Estimated by a model fitted to DFT

* Sn(100)/rutile-structured IrO2(110): ML-estimated r2SCAN+rVV10 (remark: this method has passed no lab check, and failed one on pairs that react) interfacial cleavage energy 2.2 J m-2
* AcH2(110) [Fm-3m]/TiRu(100) [Pm-3m] interface: ML-estimated r2SCAN+rVV10 work of separation (WoS) 2.5 J m-2
* SrHg(100) [Pm-3m]/InGaSb2(001) [P-4m2] [zincblende (100)] interface: ML-estimated r2SCAN+rVV10 (remark: this method failed a lab check: work of separation) work of separation (WoS) 1.5 J m-2
* Os(10-10) [P6_3/mmc]/LaZn5(10-10) [P6/mmm] interface: ML-estimated r2SCAN+rVV10 work of separation (WoS) 4.4 J m-2
* Ag(111) [Fm-3m]/Sr4As2O(101) [I4/mmm] interface: ML-estimated r2SCAN+rVV10 (remark: this method failed a lab check: work of separation) work of separation (WoS) 1 J m-2
* KZnF3(110) [Pm-3m]/BaGeF6(01-12) [R-3m] interface: ML-estimated r2SCAN+rVV10 work of separation (WoS) 1 J m-2
* HfB2(10-11) [P6/mmm]/NbB(010) [Cmcm] interface: ML-estimated r2SCAN+rVV10 work of separation (WoS) 4.4 J m-2
* V2AlC(0001) [P6_3/mmc]/Rb2PbCl6(111) [Fm-3m] interface: ML-estimated r2SCAN+rVV10 (remark: this method failed a lab check: work of separation) work of separation (WoS) 2.8 J m-2
* CoSi(110) [P2_13]/ZrO2(110) [Fm-3m] interface: ML-estimated r2SCAN+rVV10 (remark: this method failed a lab check: work of separation) work of separation (WoS) 1.5 J m-2
* Rh(111) [Fm-3m]/Ti3InN(111) [Pm-3m] interface: ML-estimated r2SCAN+rVV10 work of separation (WoS) 5.4 J m-2
* NdSe(100) [Fm-3m]/RbGeI3(100) [Pm-3m] interface: ML-estimated r2SCAN+rVV10 (remark: this method failed a lab check: work of separation) work of separation (WoS) 0.7 J m-2
* CuAu(101)/orthorhombic perovskite-structured LaScO3(010): ML-estimated r2SCAN+rVV10 (remark: this method failed a lab check: a work of adhesion's change between two substrates) interfacial cleavage energy 1.2 J m-2
* Ni3N(11-21) [P6_322]/CuSe2(010) [Pnnm] interface: ML-estimated r2SCAN+rVV10 work of separation (WoS) 1.9 J m-2
* Sb(0001)/TiSi-ended Mn5Si3-structured Ti5Si3(10−11): ML-estimated r2SCAN+rVV10 (remark: this method has passed no lab check, and failed one on pairs that react) interfacial cleavage energy 1.5 J m-2
* Ca2Nb2O7(110) [Fd-3m]/Cs2TeCl6(110) [Fm-3m] interface: ML-estimated r2SCAN+rVV10 work of separation (WoS) 0.5 J m-2
* Fd-3m NdPt2(100) on P63/mmc Zr2InN(0001): ML-estimated r2SCAN+rVV10 work of separation (WoS) 3.7 J m-2